According to ML-DFT (r2SCAN), the (0 0 1) face of SiPt in Pm-3m, No. 221 has a workfunction of 4.84 eV.

At the ML-DFT (r2SCAN) level, the (10-10) surface of MnTi2B6 in P6/mmm shows a workfunction of 4.18 eV.